Estimates, from a fitted model

For each compound: ML-estimated static dielectric constant; ML-estimated band gap E_g [eV]; ML-estimated bulk modulus [GPa]
KGa<sub>5</sub>O<sub>6</sub>: 8.8 3.89 89
Ba0.7Ca0.3ZrO3: 49.3 4.98 152
CaBiO<sub>3</sub>: 25.0 1.83 111
EuZrTaO<sub>6</sub>: 27.1 3.67 156
SrNO<sub>3</sub>Cl (Pnma): 6.6 4.37 36.2
In<sub>0.7</sub>Ga<sub>0.3</sub>Sb: 16.6 0.27 49.5
Ba<sub>5</sub>Sb<sub>2</sub>Ta<sub>2</sub>O<sub>15</sub>: 21.1 4.06 120
NaNb5O13 (Pbcm): 54 3.48 155